compound, space group, method, birefringence δ
tetragonal Li2BeTiO4, "I-4, #82", ML-r²SCAN, 0.03
tetragonal ZnMnF4, "I4/mcm, #140", "ML-r2SCAN, of the electrons alone, at long wavelengths", 0.01
orthorhombic Ag2SnGeS4, "Pmn21, #31", ML-HSE, 0.31
monoclinic Na2GeO3 (sodium metagermanate), "P21/c, #14", ML-r²SCAN, 0.03
monoclinic Pb4Zr3TiO12 (PZT 75/25), "Cm, #8", "ML-HSE06, of the electrons alone, at long wavelengths", 0.07
orthorhombic AlSnSe(BSe3), "Pnma, #62", ML-r²SCAN, 0.38
NaYNiMoO6, P21, ML-r2SCAN+U and HSE06, 0.07
BaSc2GeSeO8, P2/c, ML-HSE, 0.09
tetragonal Ca4Hf3O10, "I4/mmm, #139", "ML-r2SCAN, of the electrons alone, at long wavelengths", 0.02
rhombohedral BiSc(BTe3)2, "R-3, #148", ML-HSE, 0.67
monoclinic CaYMgTaS6, "Pc, #7", "ML-r2SCAN, of the electrons alone, at long wavelengths", 0.10
cubic KRuF3, "Pm-3m, #221", ML-HSE, 0.01
tetragonal YOF (yttrium oxide fluoride), "P4/nmm, #129", ML-HSE, 0.09
CaZnSe2, P3m1, ML-HSE, 0.04
rhombohedral ZnVO3, "R-3, #148", ML-r2SCAN+U and HSE06, 0.28
hexagonal PbSiTeO6, "P-6c2, #188", ML-r²SCAN, 0.04
BaCuF6, P-1, ML-HSE, 0.22
rhombohedral Li2InBSe4, "R3m, #160", ML-HSE, 0.12
orthorhombic Sr2SnSe2S2, "Ama2, #40", ML-HSE, 0.11
trigonal Na7SbO6, "P31c, #159", ML-HSE, 0.01
GaTi15O32, Cm, ML-r2SCAN+U and HSE06, 0.26
rhombohedral MnGa2GeO6, "R3, #146", ML-HSE, 0.03
orthorhombic HoSc3Sb2O11, "C2221, #20", ML-r²SCAN, 0.03
Ra3BiInS6, R-3c, ML-r2SCAN and r2SCAN+rVV10, 0.16
rhombohedral Li6La2Al6Ti2O19, "R-3, #148", ML-HSE, 0.04
monoclinic Y2MoO6, -, ML-PBEsol+U, 0.10
orthorhombic Nb2Pd3S8, "Pbam, #55", ML-r²SCAN, 0.52
triclinic Cs4Be2NbPO9, "P-1, #2", ML-HSE, 0.03
orthorhombic KZn(SO4)F, "Pnma, #62", ML-r²SCAN, 0.02
tetragonal Cd7SbP17PdRu, "I41md, #109", ML-r²SCAN, 0.12
Mn(PO4)Br, P-1, ML-HSE, 0.55
orthorhombic VAsO4, "Pnna, #52", ML-HSE, 0.27